ML estimates for real and hypothetical materials (not simulated directly):

With ML-r²SCAN, we obtain for ordered MgAl₀.₁₂₅In₀.₈₇₅(001) (P2₁2₁2, no. 18) an adsorption energy E_ads of N at the r2SCAN level of -0.56 eV.

With ML-HSE06+SOC, we obtain for the MgS₀.₁₂₅Se₀.₆₂₅Te₀.₂₅/In₀.₂₅Al₀.₇₅As heterojunction, strained to InP (001) (remark: this method failed a lab check) a valence band offset ΔE_v (positive if lower in the second layer) of -0.93 eV.

Calculations on the (001) surface of Ti2C (I41/amd) with ML-r2SCAN+rVV10 yield a work function Φ of 3.96 eV.

Calculations on an amorphous SiO₂–HfO₂ dielectric stack incorporating a layer of La–Nd–O with cation fractions of 50% La and 50% Nd with ML-r²SCAN (remark: a learned potential made the glass; this method failed a lab check; the HfO2 is largely crystalline) yield a threshold voltage shift of -0.621 V.